Estimated by a model fitted to DFT

Q: What does surrogate HSE06 give for a magnesium–tantalum defect pair (Mg_Al–Ta_Al) in α-Al2O3 (remark: shallow levels aren't counted)?
A: The (+/0) thermodynamic transition level above the valence band edge is 5.12 eV.

Q: What does surrogate HSE06 give for Al on Ga's site next to interstitial Co in wurtzite GaN (space group P63mc) (remark: shallow levels aren't counted)?
A: The (3+/2+) thermodynamic transition level above the valence band edge is 0.08 eV.

Task: estimate the ML-predicted HSE06 result for a manganese–molybdenum defect pair (Mn_Hf–Mo_Hf) in monoclinic HfO2 (remark: shallow levels aren't counted).
Answer: (4+/3+) thermodynamic transition level above the valence band edge 0.07 eV

Task: estimate the ML-estimated HSE06 result for an aluminum–oxygen defect pair (Al_Si–O_Si) in Si (remark: shallow levels aren't counted).
Answer: (0/-) thermodynamic transition level above the valence band edge 0.93 eV

Q: What does ML-estimated HSE06 give for N on O's site next to W on Zr's site in HfZrO4 (space group Pc) (an ordered alloy) (remark: shallow levels aren't counted)?
A: The (2-/3-) thermodynamic transition level above the valence band edge is 5.18 eV.

Q: What does ML-estimated HSE06 give for a fluorine–copper defect pair (F_O–Cu_i) in α-quartz SiO2 (space group P3221, trigonal) (remark: shallow levels aren't counted)?
A: The (2+/0) thermodynamic transition level above the valence band edge is 3.35 eV.

Task: estimate the ML-HSE06 result for a fluorine–oxygen defect pair (F_As–O_i) in GaAs (remark: shallow levels aren't counted).
Answer: (2+/0) thermodynamic transition level above the valence band edge 0.64 eV

Task: estimate the surrogate HSE06 result for a vacancy of Al next to interstitial Co in wurtzite AlN (space group P63mc) (remark: shallow levels aren't counted).
Answer: (2+/0) thermodynamic transition level above the valence band edge 1.35 eV

Q: What does ML-predicted HSE06 give for a nitrogen–manganese defect pair (N_O–Mn_i) in hexagonal La2O3 (remark: shallow levels aren't counted)?
A: The (+/0) thermodynamic transition level above the valence band edge is 3.03 eV.

Q: What does ML-predicted HSE06 give for Fe on In's site next to Sr on Ga's site in CuAu-I ordered InGaAs2 (space group P-4m2) (an ordered alloy) (remark: shallow levels aren't counted)?
A: The (0/-) thermodynamic transition level above the valence band edge is 0.23 eV.

Task: estimate the ML-estimated HSE06 result for a titanium–cobalt defect pair (Ti_Si–Co_i) in 4H-SiC (remark: shallow levels aren't counted).
Answer: (0/-) thermodynamic transition level above the valence band edge 2.78 eV

Task: estimate the ML-predicted HSE06 result for a beryllium–lanthanum defect pair (Be_Zr–La_Zr) in monoclinic ZrO2 (remark: shallow levels aren't counted).
Answer: (-/3-) thermodynamic transition level above the valence band edge 2.02 eV

Task: estimate the ML-predicted HSE06 result for an indium–molybdenum defect pair (In_Ga–Mo_Ga) in beta-Ga2O3 (space group C2/m, monoclinic) (remark: shallow levels aren't counted).
Answer: (2+/+) thermodynamic transition level above the valence band edge 2.04 eV

Task: estimate the estimated HSE06 result for a sulfur–vacancy defect pair (S_O–V_O) in ZnGaInO4 (space group P2/m, monoclinic) (alloy with ordered site occupancy) (remark: shallow levels aren't counted).
Answer: (2+/0) thermodynamic transition level above the valence band edge 2.64 eV

Task: estimate the ML-predicted HSE06 result for C on O's site next to Ca on Ti's site in rutile TiO2 (space group P42/mnm) (remark: shallow levels aren't counted).
Answer: (2-/3-) thermodynamic transition level above the valence band edge 2.89 eV

Task: estimate the ML-estimated HSE06 result for a phosphorus–vacancy defect pair (P_O–V_Zn) in ZnO (remark: shallow levels aren't counted).
Answer: (+/-) thermodynamic transition level above the valence band edge 1.83 eV